ML estimates (not calculations):

In₃AsO₇ (space group P2₁/m)
functional: ML-DFT-r2SCAN
remark: without LO-TO splitting
top optical phonon: 796 cm-1

ordered Cs₀.₅Na₀.₅Ca₃GeAs (space group P2/m)
functional: ML-r²SCAN+rVV10
remark: without LO-TO splitting
top optical phonon: 250 cm-1

SrTiTeO5 (space group P-1)
functional: ML-r²SCANh
remark: without LO-TO splitting
top optical phonon: 839 cm-1

Ir₂Si₂O₇ (space group C2/m)
functional: ML-r²SCAN+U
remark: without LO-TO splitting
top optical phonon: 1119 cm-1

IrAl₃ (space group Pmna)
functional: ML-DFT-r2SCAN
remark: without LO-TO splitting
top optical phonon: 442 cm-1

Mg2GaCr3S8 (space group R-3m)
functional: ML-DFT-r2SCAN
remark: without LO-TO splitting
top optical phonon: 388 cm-1

Ca₂MgTcO₆ (space group P2/c)
functional: ML-DFT-r2SCAN
remark: without LO-TO splitting
top optical phonon: 786 cm-1

Cs₂SmReN₄ (space group Pmn2₁)
functional: ML-r²SCAN+rVV10
remark: without LO-TO splitting
top optical phonon: 979 cm-1

CaMg₃VO₅ (space group R3m)
functional: ML-DFT-r2SCAN
remark: without LO-TO splitting
top optical phonon: 623 cm-1

Sc2TiO5 (space group Pnma)
functional: ML-DFT-HSE06
remark: without LO-TO splitting
top optical phonon: 864 cm-1

Mn₅Ga₆Ru₃O₂₄ (space group Imma)
functional: ML-r²SCAN+U
remark: without LO-TO splitting
top optical phonon: 767 cm-1

BaAlBO₄ (space group Cm)
functional: ML-DFT-r2SCAN
remark: without LO-TO splitting
top optical phonon: 1076 cm-1

K₂MoAs₂O₉ (space group P2₁/c)
functional: ML-DFT-r2SCAN
remark: without LO-TO splitting
top optical phonon: 1003 cm-1

NaTlPdF₆ (space group I2₁3)
functional: ML-DFT-r2SCAN
remark: without LO-TO splitting
top optical phonon: 522 cm-1

Cs₄Hf₃Fe₄Te₁₂ (space group C2/m)
functional: ML-r²SCAN+rVV10
remark: without LO-TO splitting
top optical phonon: 227 cm-1

CuBaAl₂Se₄ (space group I4̄2m)
functional: ML-DFT-r2SCAN
remark: without LO-TO splitting
top optical phonon: 376 cm-1